Within ML-r²SCAN with HSE06's shift, a-Se0.52W0.22Pb0.21Si0.05 (remark: a learned potential made the glass; this method failed a lab check) is found to have an estimated Tauc gap of 1.60 eV.

Rb2Mg(H2P2O7)2·2H2O in P-1 was studied in ML-r2SCAN meta-GGA, where its static dielectric constant equals 5.42.